Surrogate-model predictions (not first-principles results):

| Crystal | Symmetry | Method | Predicted bandgap energy [eV] |
|---|---|---|---|
| Bi2K3Li3P2 | C2/c | ML-HSE06 with spin-orbit coupling | 0.60 |